# Approximate values from a learned model for known or invented materials (not first-principles results)

crystal	space group	system	theory	remark	result
NaCs2As3O9	C2	neutral As-site vacancy, μ_As at the As-rich limit	ML-r²SCAN	-	formation energy 6.7 eV
In2Ag2Mg	I4/mmm	silver–indium anti-site defect pair, charge: 0	ML-r²SCAN	-	energy to exchange two nearby atoms 0.3 eV
Sr2GeO3	P1	-	ML-r²SCAN	-	electron effective mass 1.1 m_e
V5Cs3O14	P31m	-	ML-r²SCAN	without LO-TO splitting	highest zone-center phonon 1032 cm-1
MgCd3Te4	I-42m	temperature: 300	ML-r²SCAN	-	mean lattice thermal conductivity with one isotope of each element at 300 K by the Boltzmann equation in r2SCAN 4 W/(m K)
PtSm2BaO5	P4/mbm	Fe on the Sm site	ML-HSE06	further charges may be stable; 4f levels left out	transition level above valence band (0/-1) 1.3 eV
Cu4AuPd3Sr2	P-4m2	-	ML-r²SCAN	-	plasma frequency 4.2 eV
RuP3	P-1	O on P's site	ML-DD-RSH-CAM	further charges may be stable	transition level above valence band (+1/0) 1.1 eV
Bi4Au3Sm3	I-43d	-	ML-r2SCAN+rVV10	-	hole mass 1.1 m_e
Zn7CdP16	P6_1	temperature: 300	ML-r2SCAN+rVV10	-	mean lattice thermal conductivity with one isotope of each element at 300 K by the Boltzmann equation in r2SCAN 5 W/(m K)
Ag2GeO3	P212121	Ag and Ge on each other's sites, charge: 0	ML-r²SCAN	-	energy to exchange two nearby atoms 3.7 eV
amorphous 52.3SiO2-13.6B2O3-22.7TiO2-11.4GeO2 (mol%)	-	-	ML-r²SCAN	a learned potential made the glass	static dielectric constant 5.4